Machine-learning estimates, not calculations

## 2H-AlN, Br on N's site next to Mn on Al's site
surrogate HSE06 results
binding energy (positive if they attract) (Br_N(0) + Mn_Al(-1) → Br_N–Mn_Al(-1)): 0.8 eV

## diamond cubic Si (space group Fd-3m), Sn_Si-Fe_i complex
surrogate HSE06 results
fixed-charge binding energy (q = +1): 0.04 eV

## monoclinic HfO2, nearest-neighbor pair of a lithium interstitial and an extra, interstitial lithium atom
ML-estimated HSE06 results
complex binding energy, Li_i(+1) + Li_i(+1) → Li_i–Li_i(+2): -0.1 eV

## β-Ga2O3, Mo_Ga-C_i pair
ML-predicted HSE06 results
charge-conserving binding energy for Mo_Ga(0) + C_i(+1) → Mo_Ga–C_i(+1): 0.52 eV

## h-BN, Na atom at an interstitial site beside Be on the B site
ML-predicted HSE06 results
fixed-charge binding energy (q = 0): 1.6 eV

## 3C-SiC, nearest-neighbor pair of a Cu atom at an interstitial site and Cr replacing a C atom
ML-HSE06 results
neutral binding energy: 0.78 eV

## α-Al2O3, complex of Cd at an Al site and a V_Al vacancy
surrogate HSE06 results
binding energy evaluated at the conduction band's bottom: -0.94 eV

## ZB InP, first-neighbour pair formed by Ga occupying one P site and the B-on-In substitution
ML-HSE06 results
reaction energy gain for B_In(0) + Ga_P(-2) → B_In–Ga_P(-2): 0.35 eV

## wurtzite GaN (space group P63mc), Ta at a site normally held by Ga adjacent to a vacancy left by a missing N atom
estimated HSE06 results
charge-conserving binding energy for Ta_Ga(0) + v_N(0) → Ta_Ga–v_N(0): 2.11 eV

## crystalline InGaZnO4, with Ga and Zn ordered in rows, Al_In substitution next to a F atom at an interstitial site
estimated HSE06 results
binding energy of the pair in charge state 0: 0.46 eV

## monoclinic ZrO2, single Sc atom replacing Zr directly beside one Li atom in place of a host Zr atom
ML-HSE06 results
fixed-charge binding energy (q = -1): 0.48 eV

## α-quartz SiO2, Sn on the Si sublattice immediately neighbouring a vacancy left by a missing O atom
estimated HSE06 results
binding energy (positive if they attract) (Sn_Si(-1) + v_O(0) → Sn_Si–v_O(-1)): 1.89 eV

## hexagonal La2O3, C_La-Y_La complex
ML-predicted HSE06 results
binding energy associated with C_La(-5) + Y_La(0) → C_La–Y_La(-5): 0.28 eV

## HfZrO4 (space group Pc), Ta on Hf's site next to interstitial N, an ordered alloy
surrogate HSE06 results
energy gain upon Ta_Hf(0) + N_i(-1) → Ta_Hf–N_i(-1): 0.37 eV

## zinc-blende GaP, W at a Ga site next to the P vacancy
ML-estimated HSE06 results
binding energy associated with W_Ga(+2) + v_P(+1) → W_Ga–v_P(+3): -0.06 eV

## cubic Y2O3 (space group Ia-3), F atom occupying an O site beside Be at an Y site
ML-predicted HSE06 results
fixed-charge binding energy (q = 0): 0.92 eV